To the reader: each result here is what a machine-learned model estimates the named functional would give, not a calculation or measurement. Some random noise has been added.

Our ML-r2SCAN estimate of the segregation energy (energy change on moving the dopant from inside the semiconductor to its most stable interface site) for Zn at a site normally held by Si in the interfacial region of Y₀.₈Al₀.₂O₁.₅/Si(001) (remark: an idealized interface; a learned potential made the glass) is 0.0 eV.
[ML-r2SCAN] The best-site segregation energy (interface minus semiconductor interior) for a substitutional Te atom at the Y/Si(110) interface (remark: an idealized interface) is -2.21 eV.
If ML-r2SCAN is used for an interface between LaSn₃ (relaxed from COD 5910073) and Si(110) containing the Mn_i defect (remark: an idealized interface), the resulting segregation energy is -2.16 eV.
The segregation energy (negative when the best interface site is more stable than a site inside the semiconductor) that ML-r2SCAN assigns to Mg substituting for Si sitting between the Ga (α-gallium) film and the Si(110) surface (remark: an idealized interface) is -1.8 eV.
If ML-r2SCAN is used for LaGa₂ on Si(110) with Se substituting for Si at the interface (remark: an idealized interface), the resulting segregation energy (minimum dopant energy over interface sites minus its energy within the semiconductor) is -2.3 eV.
Q: What is the ML-r2SCAN segregation energy per dopant atom for the GdSi/Ge(110) interface with Na at an interstitial site (remark: an idealized interface)? A: -1.99 eV.
Checked the ML-r2SCAN interfacial dopant segregation energy for Nb on Si(001) with Sb at a site normally held by Si at the interface (remark: an idealized interface) and got -0.67 eV.
The ML-r2SCAN data give the segregation energy (negative when the best interface site is more stable than a site inside the semiconductor) for the Bi-on-Si substitution at the Ti₂Pd/Si(110) interface (remark: an idealized interface) as about -1.7 eV.
The predicted interface segregation energy (lowest-energy interface site minus semiconductor bulk site) for the CuTe/Si(110) interface with substitutional Al on the Si site (remark: an idealized interface), using ML-r2SCAN, is -1.5 eV.
The ML-r2SCAN data give the segregation energy per dopant atom for interstitial Pd located at the SiGe(110)/TiNi (relaxed from COD 9010010) boundary (remark: an idealized interface) as about -2.5 eV.
Density functional theory with ML-r2SCAN puts the best-site segregation energy (interface minus semiconductor interior) for a single P atom replacing Ge at the boundary between Ge(001) and a film of Nb (remark: an idealized interface) at -1.9 eV.
In this work, the dopant segregation energy (positive if the dopant prefers the semiconductor interior to every interface site) for the ScSn₂ (relaxed from COD 2003934)/Si(110) interface with a substitutional N atom (remark: an idealized interface) at the ML-r2SCAN level is about -2.5 eV.
The ML-r2SCAN data give the segregation energy per dopant atom for a single Pd interstitial located at the SiGe(001)/Ni₂Si boundary (remark: an idealized interface) as -1.9 eV.
Property: solute segregation energy (energy with the dopant at its preferred interface site less that with it in the semiconductor); system: an interstitial Ti atom at the interface of TaNi₂ (relaxed from COD 1522278) on SiGe(001) (remark: an idealized interface); ML-r2SCAN value: -2.5 eV.
